Machine-learning estimates (not simulated directly).

compound, space group, functional, mean atomic volume [Å³/atom]
Pt3C2, R-3c, ML-r2SCAN, 13